Q: What does ML-r2SCAN with spin–orbit coupling give for C10H17HfO (space group No. 2)?
A: The SOC-induced valence-band spin splitting is 0.00 meV.

Q: What does ML-r2SCAN with spin–orbit coupling give for Na3FeCuH6 (space group No. 166)?
A: The SOC-induced valence-band spin splitting is 0.00 meV.

Q: What does ML-r2SCAN with spin–orbit coupling give for Sc2Si2O7 (space group No. 227)?
A: The SOC-induced valence-band spin splitting is 0.00 meV.

Task: estimate the ML-r2SCAN with spin–orbit coupling result for Cs6Pu7Tl7PbSe32 (space group No. 15).
Answer: SOC-induced valence-band spin splitting 0.00 meV

Task: estimate the ML-r2SCAN with spin–orbit coupling result for Ba2ZnGe2S7 (space group P-421m).
Answer: SOC-induced valence-band spin splitting 0.02 meV

Task: estimate the ML-r2SCAN with spin–orbit coupling result for CaZn7(O2)8 (space group No. 148).
Answer: SOC-induced valence-band spin splitting 0.00 meV

Q: What does ML-r2SCAN with spin–orbit coupling give for SrAgAs (space group No. 109)?
A: The SOC-induced valence-band spin splitting is 8.36 meV.

Q: What does ML-r2SCAN with spin–orbit coupling give for RbRa15ScPd3Se16 (space group No. 139)?
A: The SOC-induced valence-band spin splitting is 0.00 meV.

Q: What does ML-r2SCAN with spin–orbit coupling give for Mg6Si2NF (space group Fm-3m)?
A: The SOC-induced valence-band spin splitting is 0.00 meV.

Task: estimate the ML-r2SCAN with spin–orbit coupling result for Sr5Ca5Se6S4 (space group No. 1).
Answer: SOC-induced valence-band spin splitting 0.00 meV

Task: estimate the ML-r2SCAN with spin–orbit coupling result for Mn3Ge2Bi3SbW2O22 (space group No. 2).
Answer: SOC-induced valence-band spin splitting 0.00 meV

Task: estimate the ML-r2SCAN with spin–orbit coupling result for CaLa4Al4TiO15 (space group No. 65).
Answer: SOC-induced valence-band spin splitting 0.00 meV

Q: What does ML-r2SCAN with spin–orbit coupling give for KCaP3O9 (space group Pnma)?
A: The SOC-induced valence-band spin splitting is 0.00 meV.

Q: What does ML-r2SCAN with spin–orbit coupling give for Ac2MgH8 (space group No. 71)?
A: The SOC-induced valence-band spin splitting is 0.00 meV.

Q: What does ML-r2SCAN with spin–orbit coupling give for Ba2CaSe3 (space group P-3m1)?
A: The SOC-induced valence-band spin splitting is 0.00 meV.

Q: What does ML-r2SCAN with spin–orbit coupling give for Tl(SeO4)Br (space group No. 115)?
A: The SOC-induced valence-band spin splitting is 0.25 meV.

Task: estimate the ML-r2SCAN with spin–orbit coupling result for Sr2AlSe3I (space group No. 129).
Answer: SOC-induced valence-band spin splitting 0.00 meV

Q: What does ML-r2SCAN with spin–orbit coupling give for BaAgP (space group No. 187)?
A: The SOC-induced valence-band spin splitting is 0.00 meV.

Q: What does ML-r2SCAN with spin–orbit coupling give for (NH4)2SO4 (space group Pna21)?
A: The SOC-induced valence-band spin splitting is 0.02 meV.

Task: estimate the ML-r2SCAN with spin–orbit coupling result for La3BiO6 (space group R-3).
Answer: SOC-induced valence-band spin splitting 0.00 meV

Q: What does ML-r2SCAN with spin–orbit coupling give for C6H18MgN4O12Se2 (space group No. 2)?
A: The SOC-induced valence-band spin splitting is 0.00 meV.

Task: estimate the ML-r2SCAN with spin–orbit coupling result for IrI2Cl (space group No. 12).
Answer: SOC-induced valence-band spin splitting 0.00 meV

Q: What does ML-r2SCAN with spin–orbit coupling give for Ba2O3 (space group No. 5)?
A: The SOC-induced valence-band spin splitting is 3.35 meV.

Task: estimate the ML-r2SCAN with spin–orbit coupling result for PbVO2(PO4) (space group P21/c).
Answer: SOC-induced valence-band spin splitting 0.00 meV